Machine-learning estimates, not calculations

zincblende gallium monoarsenide, defect pair of silicon substituting for arsenic and titanium substituting for gallium
functional: ML-estimated HSE06 hybrid DFT
pair binding energy (neutral pair from neutral constituents, isolated defects minus complex): 1.18 eV

4H-carborundum, defect pair of gold substituting for carbon and interstitial hydrogen
functional: surrogate HSE06 hybrid DFT
pair binding energy (E_F = E_v + E_g/2, isolated defects minus complex): 1.98 eV

α-quartz silicon(IV) oxide (space group P3_221), defect pair of boron substituting for silicon and hafnium substituting for silicon
functional: ML-HSE06 hybrid DFT
pair binding energy (n-type limit, E_F = E_c, isolated defects minus complex): 0.3 eV

periclase (magnesium monoxide), defect pair of scandium substituting for magnesium and interstitial nitrogen
functional: ML-predicted HSE06 hybrid DFT
pair binding energy (Sc_Mg^{+1} + N_i^{0} -> (Sc_Mg-N_i)^{+1}, isolated defects minus complex): 0.16 eV